## amorphous SiO2/HfO2 with an oxide layer of 50% Ta and 50% Y, at 3.6×10¹⁴ cations/cm²
ML-DFT (r2SCAN) results
remark: a learned potential made the glass; this method failed a lab check; the HfO2 is largely crystalline
ΔVT: -0.19 V

## amorphous SiO2/HfO2 gate stack with 3.6×10¹⁴ cations/cm² in its 50% Nb–50% Sn oxide dipole layer
ML-DFT (r2SCAN) results
remark: a learned potential made the glass; this method failed a lab check; the HfO2 is largely crystalline
ΔVT: -0.16 V

## a-SiO2/a-HfO2 heterostructure with a ternary oxide interlayer of 75 cation% Ag and 25 cation% Y
ML-DFT (r2SCAN) results
remark: a learned potential made the glass; this method failed a lab check; the HfO2 is largely crystalline
ΔVT: -0.89 V

## amorphous SiO2/HfO2 with an oxide layer of 50% Ti and 50% Sr
ML-DFT (r2SCAN) results
remark: a learned potential made the glass; this method failed a lab check; the HfO2 is largely crystalline
ΔVT: -0.64 V

## amorphous SiO2/HfO2 with an oxide layer of W
ML-DFT (r2SCAN) results
remark: a learned potential made the glass; this method failed a lab check; the HfO2 is largely crystalline
ΔVT: -0.22 V

## amorphous SiO2/HfO2 gate stack with 10.9×10¹⁴ cations/cm² in its TmO_x dipole layer
ML-DFT (r2SCAN) results
remark: a learned potential made the glass; this method failed a lab check; the HfO2 is largely crystalline
ΔVT: -0.24 V

## amorphous SiO2/HfO2 gate stack with 3.6×10¹⁴ cations/cm² in its UO_x dipole layer
ML-DFT (r2SCAN) results
remark: a learned potential made the glass; this method failed a lab check; the HfO2 is largely crystalline
ΔVT: -0.26 V

## a-SiO2/a-HfO2 heterostructure with a ternary oxide interlayer of 75 cation% Cs and 25 cation% B
ML-DFT (r2SCAN) results
remark: a learned potential made the glass; this method failed a lab check; the HfO2 is largely crystalline
ΔVT: -1.95 V

## a-SiO2/a-HfO2 heterostructure with a ternary oxide interlayer of 50 cation% Rh and 50 cation% Sr
ML-DFT (r2SCAN) results
remark: a learned potential made the glass; this method failed a lab check; the HfO2 is largely crystalline
ΔVT: -0.92 V

## a-SiO2/a-HfO2 heterostructure with a ternary oxide interlayer of 75 cation% U and 25 cation% Y
ML-DFT (r2SCAN) results
remark: a learned potential made the glass; this method failed a lab check; the HfO2 is largely crystalline
ΔVT: -0.20 V

## amorphous SiO2/HfO2 with an oxide layer of 75% Po and 25% Ta
ML-DFT (r2SCAN) results
remark: a learned potential made the glass; this method failed a lab check; the HfO2 is largely crystalline
ΔVT: -0.86 V

## amorphous SiO2/HfO2 with an oxide layer of 75% Al and 25% P
ML-DFT (r2SCAN) results
remark: a learned potential made the glass; this method failed a lab check; the HfO2 is largely crystalline
ΔVT: 0.06 V

## a-SiO2/a-HfO2 heterostructure with a ternary oxide interlayer of 50 cation% Mo and 50 cation% W
ML-DFT (r2SCAN) results
remark: a learned potential made the glass; this method failed a lab check; the HfO2 is largely crystalline
ΔVT: -0.22 V

## a-SiO2/a-HfO2 heterostructure with a ternary oxide interlayer of 50 cation% Bi and 50 cation% Pm
ML-DFT (r2SCAN) results
remark: a learned potential made the glass; this method failed a lab check; the HfO2 is largely crystalline
ΔVT: -0.66 V

## a-SiO2/a-HfO2 heterostructure with a ternary oxide interlayer of 50 cation% Pr and 50 cation% Ho
ML-DFT (r2SCAN) results
remark: a learned potential made the glass; this method failed a lab check; the HfO2 is largely crystalline
ΔVT: -0.49 V

## amorphous SiO2/HfO2 with an oxide layer of Tb
ML-DFT (r2SCAN) results
remark: a learned potential made the glass; this method failed a lab check; the HfO2 is largely crystalline
ΔVT: -0.41 V

## a-SiO2/a-HfO2 heterostructure with a ternary oxide interlayer of 75 cation% Sc and 25 cation% Lu
ML-DFT (r2SCAN) results
remark: a learned potential made the glass; this method failed a lab check; the HfO2 is largely crystalline
ΔVT: -0.15 V

## a-SiO2/a-HfO2 heterostructure with a ternary oxide interlayer of 50 cation% Ba and 50 cation% Pb
ML-DFT (r2SCAN) results
remark: a learned potential made the glass; this method failed a lab check; the HfO2 is largely crystalline
ΔVT: -1.23 V

## a-SiO2/a-HfO2 heterostructure with a ternary oxide interlayer of 50 cation% Ta and 50 cation% V
ML-DFT (r2SCAN) results
remark: a learned potential made the glass; this method failed a lab check; the HfO2 is largely crystalline
ΔVT: -0.29 V

## amorphous SiO2/HfO2 with an oxide layer of 75% Na and 25% Mo
ML-DFT (r2SCAN) results
remark: a learned potential made the glass; this method failed a lab check; the HfO2 is largely crystalline
ΔVT: -1.40 V

## amorphous SiO2/HfO2 with an oxide layer of 50% Ba and 50% Lu
ML-DFT (r2SCAN) results
remark: a learned potential made the glass; this method failed a lab check; the HfO2 is largely crystalline
ΔVT: -0.87 V

## a-SiO2/a-HfO2 heterostructure with a ternary oxide interlayer of 50 cation% Pb and 50 cation% Ra
ML-DFT (r2SCAN) results
remark: a learned potential made the glass; this method failed a lab check; the HfO2 is largely crystalline
ΔVT: -1.23 V

## a-SiO2/a-HfO2 heterostructure with a ternary oxide interlayer of 75 cation% Y and 25 cation% In
ML-DFT (r2SCAN) results
remark: a learned potential made the glass; this method failed a lab check; the HfO2 is largely crystalline
ΔVT: -0.33 V

## a-SiO2/a-HfO2 heterostructure with a ternary oxide interlayer of 50 cation% Gd and 50 cation% Yb
ML-DFT (r2SCAN) results
remark: a learned potential made the glass; this method failed a lab check; the HfO2 is largely crystalline
ΔVT: -0.37 V